ML-r2SCAN meta-GGA predicts that BaZn3O4 [Ama2] has an effective mass of a hole (m*h) of 2.1 m₀. ML-r²SCAN+rVV10 gives C11F13N5O5 [P1] an effective mass of a hole (m*h) of 14 m₀. ML-r²SCAN+U predicts that Tl₂MnFe₂(PO₄)₃ [C2/c, monoclinic] has an effective mass of a hole (m*h) of 10 m₀. ML-r2SCAN meta-GGA gives CdSc₂S₄ [Fd3̄m, cubic] an effective mass of a hole (m*h) of 0.9 m₀. ML-r²SCAN+rVV10 predicts that InTeF [Pnnm, orthorhombic] has an effective mass of a hole (m*h) of 0.6 m₀. ML-r²SCAN, averaged at 300 K, over all directions gives BiF₃ [R3̄c, rhombohedral] an average hole effective mass of 0.8 m₀. ML-HSE06 with spin-orbit coupling where it matters, averaged at 300 K, over all directions predicts that Sr₃ScInSb₄ [C2, monoclinic] has an avg. mh* at the HSE06 level of 0.4 m₀. ML-r²SCAN, averaged at 300 K, over all directions predicts that Mg3N2 [R-3] has an average hole effective mass of 2.5 m₀. ML-r²SCAN+rVV10 gives Zr₃Te₉H₁₃N₃O₃ [Cc, monoclinic] an effective mass of a hole (m*h) of 1.0 m₀. ML-r2SCAN meta-GGA predicts that AcSb₂O₄Cl [P4/mmm, tetragonal] has an effective mass of a hole (m*h) of 0.9 m₀. ML-r2SCAN meta-GGA gives LiNpO₂(PO₄) [P1̄, triclinic] an effective mass of a hole (m*h) of 23 m₀. ML-r2SCAN meta-GGA predicts that SrSb₂Te₄ [R3̄m, rhombohedral] has an effective mass of a hole (m*h) of 0.4 m₀. ML-r2SCAN meta-GGA predicts that BaCa₃(HfO₃)₄ [R32, rhombohedral] has an effective mass of a hole (m*h) of 2.6 m₀. ML-r2SCAN meta-GGA gives Sr₂Mg₃S₅ [P4̄3n, cubic] an effective mass of a hole (m*h) of 1.4 m₀. ML-r2SCAN meta-GGA predicts that K2NaP [R3m] has an effective mass of a hole (m*h) of 4 m₀. ML-r²SCAN+rVV10 gives C₁₄H₁₇N₃ [P1̄, triclinic] an effective mass of a hole (m*h) of 8 m₀. ML-r²SCAN+U gives SrSnMoPdF12 [P21] an effective mass of a hole (m*h) of 24 m₀. ML-r²SCAN+rVV10 gives In(SH)Se [Cmc2₁, orthorhombic] an effective mass of a hole (m*h) of 0.8 m₀. ML-r2SCAN meta-GGA predicts that NaLaZnWO₆ [C2/m, monoclinic] has an effective mass of a hole (m*h) of 2.2 m₀. ML-r²SCAN+rVV10 gives C₅H₅PIBr [P1̄, triclinic] an effective mass of a hole (m*h) of 4 m₀. ML-r2SCAN meta-GGA predicts that Rb₂GeO₃ [P2₁/c, monoclinic] has an effective mass of a hole (m*h) of 16 m₀. ML-r²SCAN+rVV10 predicts that Cs3LiCe2S8 [C2] has an effective mass of a hole (m*h) of 4 m₀. ML-r2SCAN meta-GGA predicts that Ba₃MoN₃H [Cmce, orthorhombic] has an effective mass of a hole (m*h) of 1.4 m₀. ML-r2SCAN meta-GGA gives skutterudite IrAs₃ an effective mass of a hole (m*h) of 0.13 m₀.